ZrTe₂/monolayer WS₂ contact; ML-r2SCAN+rVV10; rigid work of separation 0.3 J/m²
Ir(111) on a Si-terminated Mo₅Si₃(110) substrate; ML-r2SCAN+rVV10 (remark: this method failed a lab check); work of separation 4.3 J/m²
MnSi₂GeN₄ (Pmn2₁), neutral vacancy on the N sublattice (V_N), N-rich; ML-r2SCAN meta-GGA; E_form 3.7 eV
Ga₂AsSb channel with an a-Hf₀.₅Ti₀.₅O₁.₇₁P₀.₁₉ dielectric; ML-r2SCAN with hybrid band edges (remark: a learned potential made the glass; this method failed a lab check); conduction-band offset ΔE_c (insulator minus the semiconductor) 1.7 eV
SeO₂(100) (P4₂/mbc) grown on Ba₄Sb₂O(001) (I4/mmm); ML-r2SCAN+rVV10 (remark: this method failed a lab check); work of separation 0.8 J/m²
TlAl31N32 (P-43m); ML-r2SCAN meta-GGA; predicted band-gap energy 3.6 eV
Zn₀.₁₂₅Cd₀.₈₇₅Se/GaAs heterostructure, (110) orientation, at the in-plane lattice constant of GaAs; ML-HSE06 + SOC (remark: this method failed a lab check); conduction band offset ΔE_c (positive if lower in the first layer) 0.5 eV
Cu7Co (Fm-3m), (110) surface; ML-r2SCAN meta-GGA; WF 4.6 eV
Os(0001) on a LaScO₃(010) substrate; ML-r2SCAN+rVV10 with HSE06 band edges; Φ_Bn 3.1 eV
SrCoAl₄ (Pmma); ML-r2SCAN meta-GGA; modulus of rigidity (G) 52 GPa
PtRhSbO₆ (P-31c); ML-r2SCAN meta-GGA; CBM effective mass 1.5 mₑ
Na4Li2O3 (R3m); ML-r2SCAN meta-GGA; modulus of rigidity (G) 30 GPa
Ge₃Se₇ (Cc); ML-r2SCAN+rVV10; effective mass of a hole (m*_h) 2.5 mₑ
PbGeS2 (Pmc21), (010) surface; ML-r2SCAN+rVV10; γ_surf 0.4 J/m²
La3YHfMg5Sc2 (P2/m); ML-r2SCAN meta-GGA; predicted band-gap energy 0.0 eV
Ge/Cd₀.₆₈₇₅Mg₀.₃₁₂₅S₀.₁₈₇₅Se₀.₈₁₂₅ heterostructure, (001) orientation, at the in-plane lattice constant of GaAs; ML-HSE06 + SOC (remark: this method failed a lab check); conduction band offset ΔE_c (positive if lower in the first layer) -0.3 eV